README: all listed values are machine-learned estimates of what the stated method would give and should not be cited as calculations or measurements. Some random noise has been added.

The ML-r²SCAN+rVV10 prediction for the work of separation of a layer of Cd(0001) on a substrate of Al-terminated AlB2(0001) with S at a dose of 7.4e14 cm^-2 sandwiched between them (remark: this method has passed no lab check, and failed one on pairs that react) is 0.4 J/m².
Property: binding energy (positive if they attract) (between neutral defects); system: the Cu_Si-N_Si complex in zinc-blende SiGe (an ordered alloy); ML-HSE06 value: 1.2 eV.
In this work, the interfacial segregation energy (energy at the preferred interface site, taking the semiconductor interior as zero) for Co at an interstitial site at the interface between CoSi2 and Ge(111) (remark: an idealized interface) at the ML-r²SCAN level is -2.2 eV.
Within ML-r²SCAN, the best-site segregation energy (interface minus semiconductor interior) for the Ag_i defect at the interface of ScZn on Si(100) (remark: an idealized interface) comes to -2.77 eV.
Result for the Y (hcp)/Si(100) interface with Zr at an interstitial site (remark: an idealized interface), ML-r²SCAN level, interfacial segregation energy (energy at the preferred interface site, taking the semiconductor interior as zero): about -2.2 eV.
The ML-HSE06 number for the pair binding energy (neutral defects, > 0 is attractive) of an Al dopant on a Si site paired with a Se dopant on a Si site in zincblende GeSi (chemically ordered alloy) is about 1.3 eV.
For a system consisting of the interface between Sn(100) and NbN(001) containing 1.30 ML of B (remark: this method has passed no lab check, and failed one on pairs that react), the ML-r²SCAN+rVV10 relaxed separation work is 1.8 J/m².
Based on ML-HSE06, the pairing energy (neutral defects, energy released on pairing) for the Cl_S–Au_Zn complex in cubic ZnS is estimated at 3.34 eV.
The pair binding energy (neutral pair from neutral constituents, energy cost of separating the pair) for the phosphorus-nickel pair (P_O–Ni_i) in MgO, according to ML-HSE06, is 5.2 eV.
Checked the ML-HSE06 binding energy (positive if they attract) (between neutral defects) for Be on Si's site next to In on Ge's site in zinc-blende SiGe (F-43m, an ordered alloy) and got 0.8 eV.
According to ML-r²SCAN, the separation energy per unit area (after relaxation, impurity kept on the side that minimizes the energy) for Sn(100)/MoB(110) with 8.9 N atoms per square nanometre between film and substrate (remark: not checked against measurements) equals 0.5 J/m².
Evaluating the total neutral-cluster binding energy for a cluster of one Mg and one P substituted next to a vacancy in diamond-cubic Ge (Fd-3m) with ML-HSE06 gives about 3.63 eV.
The ML-r²SCAN data give the segregation energy (energy change on moving the dopant from inside the semiconductor to its most stable interface site) for the Ga-on-Ge substitution where V3Rh meets Ge(111) (remark: an idealized interface) as -0.69 eV.
We report the ML-HSE06 binding energy of the complex (neutral pair from neutral constituents, energy cost of separating the pair) for a Mn–Cr defect pair (Mn_i–Cr_i) in θ-Al2O3 (C2/m) as 2.71 eV.
For the vanadium interstitial at the junction of TiAl2 and Si(100) (remark: an idealized interface), ML-r²SCAN gives the minimum segregation energy (interface minus semiconductor interior, at the most favourable site) as about -2.4 eV.
Going by ML-HSE06, the pair binding energy for neutral pair from neutral constituents (energy released on pairing) for Re on W's site next to Sb on S's site in 2H-WS2 (P63/mmc) should be about 0.9 eV.
At the ML-r²SCAN level, the interfacial segregation energy (energy at the preferred interface site, taking the semiconductor interior as zero) for a single vanadium interstitial located at the SiGe(100)/ZrSi2 boundary (remark: an idealized interface) is about -2.1 eV.
